Predictions of a model fitted to DFT (not calculations).

1. Nb1 O4 Y1 (No. 36): ML-r2SCAN meta-GGA strongest infrared line's intensity 1619 km/mol